Machine-learning estimates, not calculations

Formula	Functional	Work of separation [J/m²]
MnAl(001)/Ni₃P(110)	ML-predicted r2SCAN+rVV10	3.38